Surrogate-model predictions for known or invented materials.

When the Fe_Cd defect in Ag2CdSe2SiTe2 in C2, no. 5 is calculated with ML-r2SCAN+rVV10 with HSE06 band edges (remark: further charges may be stable), the E(+/0) - E_VBM is 0.16 eV.

We ran ML-DFT (r2SCAN) on CoAg2W2O9 in P-1 (at 300 K) and found that its lattice thermal conductivity without isotope scattering is 1.73 W/(m·K).

We ran ML-DFT (r2SCAN) on LaNi5In in P63/mmc and found that its free-carrier plasma frequency is 2.80 eV.

When Ta0.5La0.28Bi0.22O2 glass is calculated with ML-r2SCAN+rVV10 (remark: a learned potential made the glass), the density is 7.72 g/cc.